Surrogate-model predictions

Compound  Method  Remark  Result
V(110) on BaO(110) (rock salt structure)  surrogate r2SCAN+rVV10  this method failed a lab check: a work of adhesion's change between two substrates  reversible work per unit area to separate the interface into two free surfaces 1.84 J m-2
Fdd2 Ag2O3(010) on P-1 CaGe2O5(10-1)  surrogate r2SCAN+rVV10  -  work per unit area to separate the interface into two free surfaces 2.09 J m-2
FeRh (110) (Pm-3m)/Cs (110) (Im-3m) interface  surrogate r2SCAN+rVV10  -  work per unit area to separate the interface into two free surfaces 0.95 J m-2
Pnma TlAgTe(001) on R-3m Sb2Te2Se(0001)  surrogate r2SCAN+rVV10  -  work per unit area to separate the interface into two free surfaces 0.24 J m-2